Estimates, from a fitted model

# ML-estimated low-frequency dielectric constant
SrTi0.8Hf0.2O3 is 205
Sr2BeGe2O7 (P-421m) is 8.4
K3Ho4ScSi2O13 is 12.7
As3B2Li5O13 is 6.7
LuCrN3 (Pnma) is 20.9
FeNiO8W3 is 14.4
Ca0.8Sr0.2MnS3 is 13.8
CsPO3 is 6.5